Calculated results with some random noise added

sapphire (Al2O3), nearest-neighbour configuration of F on the O sublattice and Hf occupying one Al site | approximate HSE06 (remark: some electrons of F_O–Hf_Al(-4) may be the host's own; some electrons of Hf_Al(-2) may be the host's own) | energy lowering upon pairing, F_O(-1) + Hf_Al(-2) + e⁻ → F_O–Hf_Al(-4): 2.36 eV